{"compound": "Ga4SnO7", "space_group": "Pmn2_1, No. 31", "system": "Sb on the Sn site, in the growth limit that most favours this defect", "method": "ML-r2SCAN with HSE06 band edges", "remark": "further charges may be stable", "defect formation enthalpy with the Fermi energy at midgap [eV]": 0.83}
{"compound": "LaGa(PO4)2", "space_group": "P-3", "method": "ML-r2SCAN, without spin-orbit coupling, over all directions", "electron effective mass [m0]": 9.4}
{"compound": "C13H10BrN3O2", "space_group": "P-1, No. 2", "method": "ML-r2SCAN+rVV10", "electron effective mass [m0]": 7.1}
{"compound": "FeVF6", "space_group": "R-3, No. 148", "system": "temperature: 300 K", "method": "ML-r2SCAN+U", "κL (isotopically pure) [W m⁻¹ K⁻¹]": 8.0}
{"compound": "Hf2SiN4", "space_group": "P-4m2", "system": "(101) surface", "method": "ML-r2SCAN", "work function Φ [eV]": 4.71}
{"compound": "germanium-silicon-antimony-tellurium glass (24 at.% Ge, 13 at.% Si, 6 at.% Sb and 57 at.% Te)", "method": "ML-r2SCAN+D3", "remark": "a learned potential made the glass", "predicted bandgap energy with band tails omitted [eV]": 1.07}
{"compound": "LiPdGe", "space_group": "P6_3/mmc, No. 194", "method": "ML-r2SCAN", "E_f [eV atom⁻¹]": -0.52}
{"compound": "Au6AlGe2", "space_group": "C2/m", "method": "ML-r2SCAN", "E_f [eV atom⁻¹]": -0.02}